Estimates, from a fitted model

For each compound: ML-estimated bulk modulus [GPa]; ML-estimated melting point [K]
TiFe4P12: 156 1500
La3CdC: 51 1352
MoSiAl: 175 1955
EuVO3: 195 2212
NaMo3O9 (C2/m): 59 1098
Sn4AgAu: 68 598
Mg2NiO4: 159 1753
Ni2PdO4: 169 1582
NdV2: 75 1354
V4GeSb4Se14: 43.2 1046
Zr2SiN: 176 2373
Nb0.59Mo0.41: 208 2440
orthorhombic FeBrO (Pmmn, no. 59): 33.4 1024
Ba2NbO4: 102 1932
EuH: 28.3 1093
Mo3Sb6.7Te0.3: 113 1477
Ti3Si0.7Ge0.3C2: 176 2472
K3B5SO8: 46.8 1016
Te0.99Se0.01: 19.3 695
ordered Mg0.5Hg0.5Se: 48.7 1219
GeS7: 10.5 478
trigonal Se0.98Te0.02 (P3_121, no. 152): 14.9 503
DyGeO3: 140 1977
Tb0.2Gd0.8Al2Ge2: 74 1324
Zr2MnSi3: 150 2002
Ca2RhReO6: 188 1883
Mo2P: 248 2115
Ir1.25Te3.75B4: 66 1312
Mn0.42Zn0.58O: 137 1828
cubic Zn0.9Mn0.1Se (F-43m, no. 216): 64 1535
GdSi2: 91 1760
Ca0.12Mn2.43Al1.98Ga0.0188Fe0.4512Si3O12: 178 1697